Q: What does ML-r²SCAN give for Ti6AlPd9Pt7W3 [Cmcm]?
A: The reflectance at 450 nm is 57.4 %.

Q: What does ML-r²SCAN give for ScGa5Al6 [C2/m]?
A: The reflectance at 450 nm is 81.5 %.

Q: What does ML-r²SCAN give for Zr2NiIn5 [P42/mnm]?
A: The reflectance at 450 nm is 51.2 %.

Task: estimate the ML-r²SCAN result for Y5PdAl2 [Pbam].
Answer: reflectance at 450 nm 45.9 %

Task: estimate the ML-r²SCAN result for Pd4SnSi [Cmc21].
Answer: reflectance at 450 nm 50.1 %

Task: estimate the ML-r2SCAN+rVV10 result for Sr4Se3 [R-3m].
Answer: reflectance at 450 nm 14.3 %

Q: What does ML-r²SCAN give for MnCoAl2 [C2/c]?
A: The reflectance at 450 nm is 48.3 %.

Q: What does ML-r2SCAN+rVV10 give for InSnSbSe [R3m]?
A: The reflectance at 450 nm is 47.0 %.

Q: What does ML-r²SCAN give for Sc3RhSe [P-6m2]?
A: The reflectance at 450 nm is 39.5 %.

Task: estimate the ML-r²SCAN result for La3Cd4In4P3 [Immm].
Answer: reflectance at 450 nm 54.1 %

Q: What does ML-r²SCAN give for SrMn2Al9P2Rh4 [P42/mnm]?
A: The reflectance at 450 nm is 45.5 %.

Q: What does ML-r²SCAN give for Mg12Sc2In4Ag5Pt3 [P42/nnm]?
A: The reflectance at 450 nm is 66.1 %.